Estimated by a model fitted to DFT

At the estimated HSE06 level, lutetium at an aluminum site paired with a H_i interstitial in wurtzite AlN shows a binding energy for E_F pinned at mid-gap of 0.64 eV.